At the ML model of a learned potential level, melt-quenched amorphous Si0.43Al0.4Sc0.17OxNy (N/(N+O) = 0.21) shows a density of 2.9 g/cm³.
According to ML-r2SCAN+rVV10, a BiScO3(010) (Cc)/KO(110) (Cmce) junction (remark: this method failed a lab check) has a work of separation of 1.0 J/m².